Surrogate-model predictions

{"compound": "P-6m2 MoP(10-11) on R-3c CaCO3(0001)", "method": "ML-estimated r²SCAN+rVV10", "remark": "this method failed a lab check: work of separation", "work of separation W_sep [J/m²]": 0.9}
{"compound": "orthorhombic Ir2Si (010)/cementite-type Cr3C (011)", "method": "ML-estimated r²SCAN+rVV10", "work of separation W_sep [J/m²]": 5.2}
{"compound": "I4/m Ti5Te4(100) on P6/mmm ThNi2(10-10)", "method": "ML-estimated r²SCAN+rVV10", "work of separation W_sep [J/m²]": 2.1}
{"compound": "rhombohedral Bi3Se4 (0001)/face-centered cubic Ag (110)", "method": "ML-estimated r²SCAN+rVV10", "work of separation W_sep [J/m²]": 0.8}